Machine-learning estimates, not calculations

P42/mnm IrO2(100) on Pa-3 MgSe2(110) by estimated r2SCAN+rVV10 (remark: this method failed a lab check: work of separation) -> work of separation 1.81 J/m²
cubic ZnSe2(110) deposited on cuprite Cu2O(110) by estimated r2SCAN+rVV10 -> work of separation 1.18 J/m²
hexagonal MgB2(10-11) deposited on cuprite Cu2O(110) by estimated r2SCAN+rVV10 (remark: this method failed a lab check: work of separation) -> work of separation 1.93 J/m²
orthorhombic Ba2ZnAs2(010) deposited on cubic NaCl(110) by estimated r2SCAN+rVV10 -> work of separation 0.45 J/m²
fcc Ag(110) deposited on orthorhombic AgCuS(110) by estimated r2SCAN+rVV10 (remark: this method failed a lab check: work of separation) -> work of separation 1.31 J/m²
L12 Ni3Si(110) deposited on rhombohedral RbDyO2(10-14) by estimated r2SCAN+rVV10 (remark: this method failed a lab check: work of separation) -> work of separation 1.79 J/m²
CsCl-type NdHg(100) deposited on orthorhombic ScGe2(001) by estimated r2SCAN+rVV10 -> work of separation 2.26 J/m²
hexagonal Re(0001) deposited on cubic LaRh2(110) by estimated r2SCAN+rVV10 -> work of separation 3.71 J/m²
I4/mmm WSi2(001) on Im-3m Na(111) by estimated r2SCAN+rVV10 -> work of separation 1.6 J/m²
orthorhombic CuTe(001) deposited on rhombohedral KErS2(0001) by estimated r2SCAN+rVV10 (remark: this method failed a lab check: work of separation) -> work of separation 0.24 J/m²
Cmcm VB(010) on Pnma Co2Si(001) by estimated r2SCAN+rVV10 -> work of separation 4.98 J/m²
Pm-3m TbMg(100) on Fm-3m Ca(100) by estimated r2SCAN+rVV10 -> work of separation 1.64 J/m²